Rough figures, taken from calculations and perturbed at random

Formula  Space group  System  Method  Remark  Thermodynamic charge transition level (0/-1) from the valence band [eV]
monoclinic HfO2  P21/c  C at an O site next to W substituting for Hf  approximate HSE06  C_O–W_Hf can rearrange into a lower defect  3.68